Machine-learning estimates, not calculations

Q: What does surrogate r²SCAN+rVV10 give for the HfTe3(001) (P2_1/m)/CoPt(101) (P4/mmm) interface?
A: The work of separation is 1.3 J/m².

Task: estimate the surrogate r²SCAN+rVV10 result for the interface between Y(0001) and TiSi-terminated Mn5Si3-structured Ti5Si3(0001) (remark: this method has passed no lab check, and failed one on pairs that react).
Answer: work of separation 2.9 J/m²

Q: What does surrogate r²SCAN+rVV10 give for the interface between Cu3Au(111) and matlockite-structured BiOCl(001) (remark: this method failed a lab check: a work of adhesion's change between two substrates)?
A: The work of separation is 0.5 J/m².

Q: What does surrogate r²SCAN+rVV10 give for the Pd3B(001) (Pnma)/ScGe(001) (Cmcm) interface?
A: The work of separation is 2.7 J/m².